A fitted model's guesses for materials that may not exist (not first-principles results):

With ML-r²SCAN and r²SCAN+rVV10, we obtain for Rb2NaInAs2 (Ibam) a total (electronic + ionic) dielectric constant of 11.5. With ML-r²SCANh, we obtain for Na1 Rh1 S2 (P-3m1) a total (electronic + ionic) dielectric constant of 11.4. Calculations on As1 Bi1 O1 Sr4 (I4mm) with ML-r²SCAN, with HSE06's ε∞ yield a total (electronic + ionic) dielectric constant of 19.8. With ML-r²SCAN, we obtain for At1 Ba2 Bi1 O6 (R-3) a total (electronic + ionic) dielectric constant of 48.9. With ML-r²SCAN+U and HSE06, we obtain for SrAc4Mn2NiO12 (P-1) a total (electronic + ionic) dielectric constant of 26.6. Calculations on Ni6MnO8 (Fm-3m) with ML-r²SCAN+U and HSE06 yield a total (electronic + ionic) dielectric constant of 10.3. Calculations on LiAc4AuO8 (Cmmm) with ML-r²SCAN yield a total (electronic + ionic) dielectric constant of 22.6. Calculations on As2 Mn2 Sr1 (P-1) with ML-r²SCAN and PBEsol+U yield a total (electronic + ionic) dielectric constant of 18.7.